All values below are estimates from a machine-learned model of what the named method would give, not calculations or measurements. Some random noise has been added.

Estimated segregation energy per dopant atom for interstitial Na at the junction of PtSi (MnP type) and Ge(110) (remark: an idealized interface) (surrogate r²SCAN): about -1.14 eV.
The binding energy E_b (> 0 is attractive) for neutral defects obtained with surrogate HSE for the lithium–copper complex (Li_{Ga}–Cu_{i}) in monoclinic gallium oxide is 4.6 eV.
Applied to a pair made of a H-for-C substitution and an interstitial Mn atom in 4H-silicon carbide, surrogate HSE gives the binding energy E<sub>b</sub> for neutral pair from neutral constituents (positive if bound) as 4.7 eV.
Note on the Zn_Si substitutional defect where a-Y2O3 meets Si(100) (remark: an idealized interface; a learned potential made the glass): interfacial segregation energy (energy at the preferred interface site, taking the semiconductor interior as zero) with surrogate r²SCAN is 0.0 eV.
For reference, the surrogate r²SCAN segregation energy (negative when the best interface site is more stable than a site inside the semiconductor) for an extra Ta atom between lattice sites placed at the a-PrYO3-on-Ge(100) interface (remark: an idealized interface; a learned potential made the glass) is -3.63 eV.
The surrogate r²SCAN functional places the dopant segregation energy (best interface site relative to the semiconductor interior, negative if the interface is preferred) for the O interstitial at the plane of contact between Pb (fcc) and Si(100) (remark: an idealized interface) at -0.7 eV.
For a defect pair of Pd replacing B and Bi replacing B in zinc-blende boron nitride, the binding energy Eb for neutral pair from neutral constituents (positive means attraction) expected from surrogate HSE is 1.30 eV.
With exchange and correlation described by surrogate r²SCAN, the bulk-to-interface transfer energy (dopant energy at the best interface site minus that in the semiconductor) for C on the Si sublattice at the junction of RhSi and Si(100) (remark: an idealized interface) is -1.39 eV.
Here the segregation energy (final minus initial energy as the dopant leaves the semiconductor interior for the best interface site) for a single Cr interstitial at the interface that Si(100) forms with ZrGe2 (remark: an idealized interface) is given by surrogate r²SCAN as -1.86 eV.
This section concerns a defect pair of a vanadium dopant on a Si site and a Ru interstitial in zinc blende SiGe (an ordered alloy), whose E_b (positive means attraction) for neutral defects in surrogate HSE is 1.84 eV.
The surrogate r²SCAN bulk-to-interface transfer energy (dopant energy at the best interface site minus that in the semiconductor) for B on the Si sublattice at the W5Si3/Si(111) interface (remark: an idealized interface) is about -1.07 eV.
With surrogate HSE, the E$_b$ (neutral pair from neutral constituents, positive means attraction) for a nearest-neighbor $\mathrm{Sc_{Ga}}$–$\mathrm{Hf_{Ga}}$ pair in wurtzite gallium nitride (P6$_3$mc) is 0.76 eV.
With surrogate r²SCAN, the relaxed work of adhesion for a layer of Pb(001) on a substrate of RuSi(110) with a sheet density of 5.6e14 C atoms per cm² sandwiched between them (remark: not checked against measurements) is 0.95 J/m^2.
